Surrogate-model predictions

orthorhombic SiSe₂(010) on top of cubic SrS(100) was studied in ML-r²SCAN+rVV10, where its work of separation equals 0.3 J/m².
I41/amd MoB(001) on Fm-3m Al(100) was studied in ML-r²SCAN+rVV10, where its work of separation equals 3.3 J/m².
Within ML-r²SCAN+rVV10, Zn(0001) on Hf-ended HfB2(0001) (aluminium diboride structure) (remark: this method has passed no lab check, and failed one on pairs that react) is found to have a work of separation of 3.1 J/m².
Within ML-r²SCAN+rVV10, C2/m NbAs2(20-1) on Fm-3m Co2MnGa(110) is found to have a work of separation of 2.7 J/m².